Surrogate-model predictions

Formula; Space group; System; Theory; Remark; Result
4H-SiC; P63mc; B at a site normally held by Si with F substituting for C as its nearest neighbour; ML-estimated HSE06; shallow levels aren't counted; (+1/0) level measured from the valence band maximum 1.9 eV
La2O3; P-3m1; Pd migration by the interstitial mechanism, hexagonal, charge +2; estimated r2SCAN; -; migration enthalpy 1.52 eV
zinc-blende SiGe; -; nearest-neighbor pair of a Be atom at an interstitial site and C at a Si site, an ordered alloy; ML-HSE06; shallow levels aren't counted; +2/+1 charge-state transition energy above the VBM 0.05 eV
hexagonal GaN; -; nearest-neighbor pair of germanium replacing a gallium atom and calcium on the gallium site; estimated HSE06; -; binding energy (positive if they attract) (between neutral defects) 3.27 eV